Estimates, from a fitted model

For each compound: ML-estimated bulk modulus [GPa]; ML-estimated Debye temperature [K]; ML-estimated thermal conductivity [W/(m K)]
intermetallic Al0.52Pt0.48 200, 340, 21.1
ordered Ga0.5In0.5Br3 (P21/c) 11, 124, 0.81
CeBrO 53, 254, 2.46
PAsS 14, 205, 4.21
Zn0.74Fe0.18Ca0.0016Mg0.0784Al1.99O4 210, 754, 7.6
NiSO2 75, 436, 5.6
Cs2LaCoO4 (cesium lanthanum cobalt oxide) 51, 232, 1.41
H3Tb (P63/mmc) 80, 432, 6.2